According to ML-r2SCAN meta-GGA, tetragonal Y<sub>2</sub>CoPdCu<sub>2</sub>Al<sub>2</sub> (space group P-4m2) has a predicted bandgap of 0.00 eV.
According to ML-r2SCAN meta-GGA, a monoclinic PtO<sub>2</sub>(001) slab (space group C2/m) has an ionization energy of 7.17 eV.
At the ML-r²SCAN+U level, LiNiPO4 (space group Cmcm) (remark: without LO-TO splitting) shows a top zone-centre optical mode of 1113 cm-1.
At the ML model of the study of a defect (r²SCAN+rVV10, against HSE06's band edges) level, copper at an interstitial site (Cu<sub>i</sub>) in rhombohedral AlS (space group R3m) (remark: further charges may be stable) shows an E<sub>f</sub>(defect) at E<sub>F</sub> = (E<sub>V</sub> + E<sub>C</sub>)/2 for the most favorable chemical potentials of 1.12 eV.
At the ML-r2SCAN meta-GGA level, non-crystalline silicon hafnium strontium oxide (Si<sub>0.61</sub>Hf<sub>0.29</sub>Sr<sub>0.1</sub>O<sub>1.9</sub>) (remark: a learned potential made the glass) shows a dielectric constant κ (static) of 7.7.
At the ML-r²SCAN+rVV10 level, non-crystalline S-Si-Te (26 at.% Si and 24 at.% Te, balance S) (remark: a learned potential made the glass) shows a Young modulus of 12.9 GPa.
According to ML-r2SCAN meta-GGA, Li2ZnSiTe2S2 (space group C2) has an average lattice thermal conductivity κ<sub>L</sub> at 300 K without isotope scattering (Boltzmann transport equation, r2SCAN) of 5.3 W/(m·K).
At the ML-r²SCAN+rVV10 with HSE06 band edges level, Cl on O's site in TeSe3O (space group P1) (in the growth that favours it most) (remark: further charges may be stable) shows a defect formation energy at mid-gap of 1.03 eV.
According to ML-r2SCAN meta-GGA, Al in W at 650 K has a free energy of solute segregation to grain boundaries of -0.55 eV.
According to ML-r²SCAN+rVV10, Zn3Mo2S7 (space group P-6) (temperature: 300) has an average lattice thermal conductivity κ<sub>L</sub> at 300 K without isotope scattering (Boltzmann transport equation, r2SCAN) of 17.8 W/(m·K).
At the ML-HSE06 hybrid DFT level, the (001) surface of Sn2SF2 (space group I4/mmm) (from the bulk band edges) shows an ionization energy of 5.06 eV.
According to ML-r2SCAN meta-GGA, tetragonal Mg<sub>6</sub>InAl (space group P4/mmm) has a bare plasma frequency ω<sub>pl</sub> of 7.62 eV.
At the ML-r²SCAN with HSE06 band edges level, ZnO(0001) covered by Zr<sub>2</sub>Ag (remark: this method failed a lab check) shows a φ<sub>Bn</sub> of -0.34 eV.
According to ML-r2SCAN meta-GGA, the (10-2) surface of Eu2GeS4 (space group P21/m) (from the bulk band edges) has an ionization energy of 3.40 eV.
At the ML model of a dielectric-dependent hybrid+SOC level, a SrSnO<sub>3</sub>/NaTaO<sub>3</sub> heterostructure grown on La<sub>0.5</sub>Bi<sub>0.5</sub>ScO<sub>3</sub>(001) (remark: this method failed a lab check) shows a valence band offset ΔE<sub>v</sub> (positive if lower in the second layer) of -0.50 eV.
According to ML-r²SCAN+rVV10 with HSE06 band edges, Imma Zn2SnO4(010) [spinel (110)] on Pa-3 PtAs2(110), fit 2 has a valence band offset ΔE<sub>v</sub> (positive if lower in the substrate) of -1.88 eV.
At the ML-r²SCAN+U level, monoclinic Pb<sub>2</sub>TaVO<sub>6</sub> (space group C2/m) shows an effective mass of a hole (m*<sub>h</sub>) of 6.1 m0.
At the ML-r2SCAN meta-GGA level, trigonal TiVSnC (space group P-3m1) shows a resistivity ρ at 300 K of 22.6 μΩ-cm.
According to an ML model of a learned potential, amorphous Sr34Al28Y19Si19 oxide has a density (d) of 3.84 g/cm^3.
At the ML-r2SCAN meta-GGA level, orthorhombic Rb<sub>4</sub>Na<sub>2</sub>Si<sub>6</sub>O<sub>15</sub> (space group Amm2) shows an effective mass of a hole (m*<sub>h</sub>) of 12.2 m0.
According to ML-r²SCAN with HSE06's shift, non-crystalline P-In (16 at.% In, balance P) (remark: a learned potential made the glass; this method failed a lab check) has a predicted optical band gap E<sub>g</sub> from the Tauc plot of 1.55 eV.
At the ML-r²SCAN+U level, hexagonal Li<sub>4</sub>FeIn<sub>5</sub>O<sub>11</sub> (space group P6<sub>3</sub>/mmc) shows a modulus of elasticity in shear of 56 GPa.
According to ML-r²SCAN+rVV10 with HSE06 band edges, monolayer SnSe2 on Rh(110) (remark: this method failed a lab check) has a φ<sub>Bn</sub> of 0.26 eV.
At the ML-r²SCAN+rVV10 level, non-crystalline niobium bismuth oxide (Nb<sub>0.7</sub>Bi<sub>0.3</sub>O<sub>2.2</sub>) (remark: a learned potential made the glass) shows a Young modulus of 61 GPa.